Rough figures, taken from calculations and perturbed at random.

The approximate HSE06 prediction for the transition level above valence band (+1/0) of calcium replacing gallium neighboring zirconium replacing gallium in beta-Ga$_{2}$O$_{3}$ is about 0.29 eV.
If approximate r²SCAN is used for magnesium replacing silicon neighboring interstitial lithium in quartz (SiO$_{2}$) (#154), the resulting transition level above valence band (0/-1) is 0.91 eV.
The short answer is that the approximate r²SCAN transition level above valence band (+1/0) for Y on Hf's site next to Y on Hf's site in HfZrO4 (Pc, an ordered alloy) (remark: the host may rearrange around Y_Hf–Y_Hf(+1)) is -0.1 eV.
[approximate HSE06] The transition level above valence band (0/-1) for an indium monovacancy in CuAu-I ordered InGaAs$_{2}$ (#115, ordered alloy structure) (remark: v_In can rearrange into a lower defect) is 0.0 eV.
As for aluminum replacing lanthanum neighboring nitrogen replacing oxygen in hexagonal La$_{2}$O$_{3}$ (remark: Al_La–N_O(+5) may not be converged), the transition level above valence band (+5/+4) with approximate r²SCAN comes out at 0.69 eV.
Turning to phosphorus replacing nitrogen neighboring interstitial hydrogen in GaN, the approximate HSE06 transition level above valence band (+1/-1) amounts to 2.7 eV.
With exchange and correlation described by approximate PBE0, the transition level above valence band (+5/+1) for fluorine replacing oxygen neighboring nitrogen replacing oxygen in ZnO (remark: F_O–N_O(+5) has rearranged away from the named sites; F_O–N_O(+5) may not be converged) is 0.31 eV.
At the approximate r²SCAN level, the transition level above valence band (+1/0) for boron replacing silicon neighboring interstitial hydrogen in hafnon (HfSiO$_{4}$) is -0.35 eV.
Here the transition level above valence band (+1/0) for phosphorus replacing nitrogen neighboring a nitrogen self-interstitial in GaN is given by approximate r²SCAN as 1.2 eV.
For silicon replacing yttrium neighboring an oxygen monovacancy in cubic Y$_{2}$O$_{3}$, the approximate r²SCAN transition level above valence band (+2/+1) is 3.04 eV.
Going by approximate r²SCAN, the transition level above valence band (+2/+1) for carbon replacing gallium neighboring a gallium monovacancy in GaN should be about -0.2 eV.
If approximate r²SCAN is used for aluminum on a lattice site neighboring sulfur on a lattice site in cubic C (#227), the resulting transition level above valence band (0/-1) is about 3.67 eV.
